LiBH4 (P42/m) by ML-HSE06 hybrid DFT => electronic permittivity 2.5
HfTa6Sn6 (P6/mmm, hexagonal) by ML-r2SCAN meta-GGA => estimated band gap 0.0 eV